Neural-network predictions for known or invented materials (not simulated directly):

Formula, Space group, Case, Method, Remark, Result
lithium thallium titanium sulfide Li₃TlTiS₄, "P4̄3m, No. 215", (110) face, ML-r2SCAN+rVV10, -, ionization energy 5.73 eV
BaNiSO₂, "R3m, No. 160", -, ML-r2SCAN+U, without LO-TO splitting, highest zone-center phonon frequency 669 cm-1
C₂H₁₂N₆O₆Se₂Zn, "Fdd2, No. 43", -, ML-r2SCAN+rVV10, -, bulk modulus 25.4 GPa
amorphous Sr47Sb46Ta7 oxide, -, -, an ML model of a learned potential, -, density 4.77 g/cm³
junction between AlAs₀.₈₇₅Sb₀.₁₂₅ and GaAs₀.₈₇₅Sb₀.₁₂₅ on a (110) GaP substrate, -, -, ML-HSE06 with spin–orbit coupling, this method failed a lab check, hole barrier from the first layer into the second -0.52 eV
glassy Hf₀.₆₄Ta₀.₂₅La₀.₁₁O₂.₀₇, -, -, ML-r2SCAN with HSE06's shift, a learned potential made the glass; this method failed a lab check, predicted Tauc gap 5.04 eV
In0.25Al0.75As/Hg0.0625Zn0.125Cd0.8125Se on In0.25Al0.75As(001), -, -, ML-HSE06 with spin–orbit coupling, this method failed a lab check, hole barrier from the first layer into the second 0.32 eV
potassium lithium hafnium bromide KLiHfBr₆, "P3̄1c, No. 163", -, ML-r2SCAN+rVV10, -, mean electron effective mass 7.4 m_e